Estimates from a network trained on simulations for known or invented materials (not simulated directly):

At the ML-r²SCAN level, BaGa2O4 [Cc] shows a 13 component of the elastic stiffness tensor in Voigt notation of 41 GPa.

At the ML-r2SCAN shifted to the HSE06 gap level, Y2Ru2O7 [P21] shows a long-wavelength birefringence of 0.214.

At the ML-r²SCAN level, SrAg3Zn2 [Cmcm] shows an imaginary part of the interband dielectric function at 1.25 eV of 30.9.

According to ML-r²SCAN, BaNi12Au6 [R-3m] has an imaginary part of the interband dielectric function at 1.5 eV of 25.6.

According to ML-r2SCAN+U and HSE06, BiNbO4 [Pnc2] has an effective g33 along the optimum direction of 108 mV m/N.

According to ML-r2SCAN with HSE06 band edges, an oxygen monovacancy in CaSb2O6 [P42/mnm] (under the most favorable growth conditions for the defect) (remark: further charges may be stable) has an energy of formation for net charge +2 with the electron chemical potential at the VBM of -2.64 eV.

At the ML-r2SCAN+rVV10 level, KNaHfF6 [P-31c] shows an in-plane (ab) hole effective mass of 38 m_e.

According to ML-r²SCAN, La6ZnGe3S2 [Fm-3m] has a solar absorptance αs (opaque) of 56.7 %.

According to ML-r²SCAN, Sc4InZn3 [Pmmm] has a cohesive energy Ec of 3.30 eV atom⁻¹.

At the ML-r2SCAN+rVV10 level, Ba3La3Ni2N10 [C2/c] shows a maximum local magnetic moment of 0.58 Bohr magnetons.

According to ML-r2SCAN+rVV10, Ba2TlTe2 [P4/mbm] has an ε2 at 633 nm of 4.3.

At the ML-r2SCAN+U and HSE06 level, BiSeO4 [Pnc2] shows a maximum d33 over all directions of 42.1 pC/N.